Estimates, from a fitted model

Columns: ML-estimated thermal conductivity κ [W/mK]; ML-estimated hardness H [GPa]; ML-estimated volume per atom [Å³]
potassium neodymium zinc telluride KNdZnTe3: 0.93, 1.4, 33.9
Hf-Bi compound Hf3Bi: 6.1, 3.4, 22.5
SiAlPd3: 15.5, 6.9, 14.20
barium zirconium molybdenum selenide Ba3Zr2Mo3Se13: 0.88, 2.4, 26.5
Ga0.9B0.1As (space group P63mc, no. 186): 6.4, 6.7, 21.6
Si3AlN5: 26.5, 26, 10.53
sodium bismuth palladium oxide Na8Bi2PdO10: 1.80, 3.4, 13.11
SnSe7: 1.01, 0.8, 27.0
Cu0.52Zn0.48SeO3: 2.16, 3.4, 13.58
nickel iron sulfide NiFe2S4: 3.86, 3.4, 15.65
F4LiLu0.12Y0.88: 4.79, 2.6, 11.90
titanium zinc iron arsenide Ti2Zn3Fe2As6: 2.25, 5.7, 17.45
CdSnSb0.77As1.23: 2.35, 2.5, 29.7
strontium hafnium lead oxide SrHfPbO5: 2.10, 6.6, 14.02
zinc barium selenide Zn0.52Ba0.48Se (space group P63mc, no. 186): 1.03, 2.0, 27.6
strontium erbium aluminum oxide Sr4ErAl3O10: 1.57, 7.3, 14.33